ML-r²SCAN predicts that LuYbO₃ in Pnma (T = 300 K) has an ω at 50% κph accumulation of 49 cm-1.